Surrogate-model predictions

monoclinic HfO₂ in P2₁/c, Nb-Hf pair (Nb_Hf–Hf_O) / ML-predicted DFT-HSE06 (remark: shallow levels aren't counted) / (2−/3−) defect level above the top of the valence band: 5.43 eV
monoclinic ZrO2 in P21/c, In on Zr's site next to La on Zr's site / ML-estimated DFT-HSE06 / complex binding energy (In_Zr⁰ + La_Zr⁰ → (In_Zr–La_Zr)⁰, > 0 is attractive): 1.27 eV
wurtzite AlN in P6₃mc, Nb-Mn pair (Nb_Al–Mn_Al) / ML-DFT-HSE06 / complex binding energy (Mn_Al⁻ + Nb_Al⁺ → (Mn_Al–Nb_Al)⁰, > 0 is attractive): 0.99 eV
CuAu-type In₀.₅Ga₀.₅As, vacancy-Y pair (V_In–Y_Ga), compositionally ordered alloy / ML-predicted DFT-HSE06 (remark: shallow levels aren't counted) / (−/2−) defect level above the top of the valence band: 0.51 eV
CaF₂ in Fm-3m, N diffusing interstitially, fluorite-type, 3- charge state / ML-estimated DFT-r2SCAN / migration barrier: 1.52 eV
alpha-quartz SiO₂, Lu-Ge pair (Lu_Si–Ge_Si) / surrogate DFT-HSE06 (remark: shallow levels aren't counted) / (+/0) defect level above the top of the valence band: 0.78 eV
HfZrO4 in Pc, Cu on Hf's site next to interstitial F, an ordered alloy / ML-predicted DFT-HSE06 (remark: shallow levels aren't counted) / (2−/3−) defect level above the top of the valence band: 2.37 eV
Cu₂O in Pn-3m, F-vacancy pair (Fᵢ–V_O) / estimated DFT-HSE06 / complex binding energy (neutral defects, > 0 is attractive): 0.94 eV
diamond cubic Si in Fd-3m, Zn-Na pair (Zn_Si–Na_Si) / estimated DFT-HSE06 / complex binding energy (Na_Si⁺ + Zn_Si⁰ → (Na_Si–Zn_Si)⁺, > 0 is attractive): 1.88 eV
zinc-blende InP in F-43m, Be on In's site next to C on P's site / ML-predicted DFT-HSE06 (remark: shallow levels aren't counted) / (−/2−) defect level above the top of the valence band: 0.27 eV
tungstenite (WS₂) in P6₃/mmc, H-Al pair (Hᵢ–Al_W) / ML-estimated DFT-HSE06 (remark: shallow levels aren't counted) / (−/2−) defect level above the top of the valence band: 0.41 eV
zinc blende CdTe, K-Al pair (Kᵢ–Al_Cd) / ML-DFT-HSE06 / complex binding energy (Fermi level in the middle of the gap, > 0 is attractive): -0.29 eV
TiSi₂ in Fddd, migration of the Li_Ti–V_Ti pair, C54 / estimated DFT-r2SCAN / migration barrier: 3.02 eV
tetragonal GeO₂, N-Ca pair (Nᵢ–Ca_Ge) / estimated DFT-HSE06 / complex binding energy (Ca_Ge⁻ + Nᵢ²⁺ → (Ca_Ge–Nᵢ)⁺, > 0 is attractive): 2.53 eV
wurtzite ZnO in P6₃mc, Zr-P pair (Zr_Zn–P_O) / ML-DFT-HSE06 (remark: shallow levels aren't counted) / (3+/2+) defect level above the top of the valence band: 0.16 eV
GaP in F-43m, Ru migration by the interstitial mechanism, zinc-blende, charge +2 / ML-predicted DFT-HSE06 / migration barrier: 1.49 eV